compound & space group & system & method & remark & result \\
\hline
glassy 58ZrO$_{2}$–25PbO–17HfO$_{2}$ (mol%) & - & - & ML-DFT (r2SCAN) & a learned potential made the glass & low-frequency dielectric constant 23 \\
amorphous Al$_{2}$O$_{3}$ with a crystalline NbTiN$_{2}$ metal gate, interfacial oxygen 7 nm⁻² & - & - & ML-DFT (r2SCAN) & a learned potential made the glass; this method failed a lab check & effective work function 5.9 eV \\
1L-WSSe (S side down) on an Al(110) electrode & - & - & ML-r²SCAN+rVV10 & - & unrelaxed W$_{sep}$ 0.6 J m-2 \\
gallium niobate (GaNbO$_{4}$) & Pbcn & temperature: 300 & ML-DFT (r2SCAN) & - & κ$_{L}$ (avg., isotopically pure, 300 K, r2SCAN-BTE) 5 W m⁻¹ K⁻¹ \\
MgCoTeO6 & P-421m & O vacancy, in the growth that favours it most & ML-r²SCAN with HSE06 band edges & further charges may be stable & formation energy for E$_{F}$ in the middle of the band gap 1.0 eV \\
CdInCrS$_{4}$ (011) surface & Imma & - & ML-r²SCAN+rVV10 & - & E$_{surf}$ 0.8 J m-2 \\
TiFeAg$_{2}$ & P4/nmm & - & ML-DFT (r2SCAN) & - & intraband plasma frequency 4.3 eV \\
CaSnGe$_{2}$O$_{6}$ & C2/c & - & ML-hybrid DFT (HSE06) & - & high-frequency dielectric constant ε$_{∞}$ 3.6 \\